Rough figures, taken from calculations and perturbed at random

polar orthorhombic HfO2 (#29), carbon-tantalum pair (C_O–Ta_Hf)
functional: approximate HSE06
binding energy Eb for (C_O-Ta_Hf)^{3+} formed from C_O^{2+} + Ta_Hf^{+} (positive means attraction): 0.25 eV

GaN, phosphorus-scandium pair (P_N–Sc_Ga)
functional: approximate HSE06
remark: P_N–Sc_Ga(+6) can rearrange into a lower defect; P_N–Sc_Ga(+6) may not be converged
charge-state transition level (6+/+) referenced to the VBM: 0.28 eV

MgO, boron-sodium pair (B_Mg–Na_Mg)
functional: approximate HSE06
binding energy Eb for (B_Mg-Na_Mg)^{-} formed from B_Mg^{0} + Na_Mg^{-} (positive means attraction): 0.43 eV

rhombohedral LaAlO3 (#167), nitrogen-vacancy pair (N_O–V_La)
functional: approximate HSE06
charge-state transition level (3-/4-) referenced to the VBM: 2.28 eV

AlN, beryllium-vacancy pair (Be_Al–V_Al)
functional: approximate HSE06
remark: Be_Al–v_Al(+2) can rearrange into a lower defect; the host may rearrange around Be_Al–v_Al(+2); Be_Al–v_Al can rearrange into a lower defect; v_Al can rearrange into a lower defect
binding energy Eb for (Be_Al-V_Al)^{2+} formed from Be_Al^{0} + V_Al^{+} + h⁺ (positive means attraction): 1.73 eV

HfZrO4 (#7), lanthanum-tungsten pair (La_Hf–W_Hf), ordered alloy
functional: approximate HSE06
charge-state transition level (+/0) referenced to the VBM: 3.59 eV

rutile SnO2, diffusion of the S_O-V_O complex, 2+ charge state
functional: approximate r²SCAN
migration energy along [0 0 1]: 2.27 eV

ordered crystalline InGaZnO4, potassium hopping between interstitial positions, 1+ charge state
functional: approximate r²SCAN
remark: r2SCAN's barrier changed by -0.36 eV from the smaller supercell to the larger, so it may not be converged in the cell's size; In r2SCAN a form with the displaced host atom further from the guest, or the host further rearranged, lies up to 0.2 eV below the lowest compact form
migration energy along [0 1 0]: 0.67 eV

alpha-quartz SiO2 (#154), carbon-zirconium pair (C_O–Zr_Si)
functional: approximate HSE06
remark: C_O–Zr_Si(-1) has rearranged away from the named sites; C_O–Zr_Si(-2) has rearranged away from the named sites
charge-state transition level (-/2-) referenced to the VBM: 4.91 eV

Si2N2O (#36), oxygen-vacancy pair (O_N–V_Si)
functional: approximate HSE06
remark: O_N–v_Si(-3) may not be converged; O_N–v_Si can rearrange into a lower defect
charge-state transition level (2-/3-) referenced to the VBM: 3.34 eV

cubic Y2O3 (#206), germanium-germanium pair (Ge_Y–Ge_Y)
functional: approximate HSE06
binding energy Eb for neutral pair from neutral constituents (positive means attraction): 2.59 eV

anatase TiO2, gold hopping between interstitial positions, 1+ charge state
functional: approximate r²SCAN
energy barrier for three-dimensional migration: 1.14 eV

monoclinic Ga2O3, gallium vacancy (V_Ga)
functional: approximate HSE06
remark: v_Ga(+1) can rearrange into a lower defect; the host may rearrange around v_Ga(+1); v_Ga can rearrange into a lower defect
charge-state transition level (+/-) under the CBM: 2.56 eV

hcp Ti, diffusion of the Re_Ti-V_Ti complex
functional: approximate r²SCAN
barrier to migration along the (0 0 1) plane: 1.72 eV

zinc-blende InP (F-43m), Mg on In's site next to Si on In's site
functional: approximate HSE06
binding energy Eb for p-type limit, EF = Ev (positive means attraction): 0.47 eV

GaP, hydrogen-hydrogen pair (H_i–H_i)
functional: approximate HSE06
binding energy Eb for neutral pair from neutral constituents (positive means attraction): 3.04 eV

corundum (Al2O3), fluorine-titanium pair (F_O–Ti_Al)
functional: approximate HSE06
charge-state transition level (+/0) referenced to the VBM: 5.48 eV

h-BN, nitrogen-silicon pair (N_B–Si_B)
functional: approximate HSE06
charge-state transition level (2+/+) under the CBM: 4.49 eV

ZnSe, zinc divacancy (V_Zn–V_Zn)
functional: approximate HSE06
remark: v_Zn–v_Zn can rearrange into a lower defect
binding energy Eb for (V_Zn-V_Zn)^{2-} formed from V_Zn^{-} + V_Zn^{-} (positive means attraction): 0.73 eV

AlAs, iron hopping between interstitial positions, 1+ charge state, unpaired electrons: 3
functional: approximate r²SCAN
energy barrier for three-dimensional migration: 1.08 eV

hexagonal La2O3, hafnium-yttrium pair (Hf_La–Y_La)
functional: approximate HSE06
binding energy Eb for (Hf_La-Y_La)^{-} formed from Hf_La^{-} + Y_La^{0} (positive means attraction): 0.42 eV

Rh, diffusion of the Co_Rh-V_Rh complex
functional: approximate r²SCAN
energy barrier for three-dimensional migration: 1.11 eV

TiN, diffusion of the Sn_Ti-V_Ti complex
functional: approximate r²SCAN
energy barrier for three-dimensional migration: 3.69 eV

diamond-cubic C, silver hopping between interstitial positions, neutral charge state, unpaired electrons: 3
functional: approximate HSE06
remark: If the spin changes on the way, to 1 unpaired electrons, the barrier in r2SCAN could be as low as 4.51 eV; If the spin changes on the way, to 1 unpaired electrons, the barrier in HSE06 could be as low as 4.36 eV
energy barrier for three-dimensional migration: 6.19 eV